Calculated results with some random noise added

HfO2 [Pca21], fluorine at an oxygen site beside an aluminum atom occupying a hafnium site; approximate HSE06; pair binding energy (Al_Hf(-1) + F_O(-1) → Al_Hf–F_O(-2)) 0.22 eV